| Formula | Symmetry | Method | Elastic constant C12 [GPa] |
|---|---|---|---|
| Sr5Ag4Ga | P4/mmm | ML-r2SCAN | 22 |
| Pt5Se4 | P21/c | ML-r2SCAN | 101 |
| Zr5In2Al | I4/mcm | ML-r2SCAN | 70 |
| Ca7Ni3 | C2/m | ML-r2SCAN | 19 |
| AgSr(SO4)2 | P21/c | ML-r2SCAN | 36 |
| ZnGa2TeS3 | P1 | ML-r²SCAN+rVV10 | 34 |
| CaNiMn3 | Cmcm | ML-r2SCAN | 37 |
| Nd2As4Se2S9 | I-4 | ML-r²SCAN+rVV10 | 20 |
| CsNaO | P-3m1 | ML-r2SCAN | 22 |
| La4Al12Ge6Ru3 | P21 | ML-r2SCAN | 59 |
| AlPd5Pt2 | Pm-3m | ML-r2SCAN | 184 |
| C12H12F6N4Pt | P-1 | ML-r²SCAN+rVV10 | 11 |
| Al9Sb2Si | P4/mmm | ML-r2SCAN | 59 |
| Ni4CoCu | C2/m | ML-r2SCAN | 164 |
| Hg5Se4S | Immm | ML-r2SCAN | 43 |
| Li3Bi2Te | P4/nmm | ML-r²SCAN+rVV10 | 33 |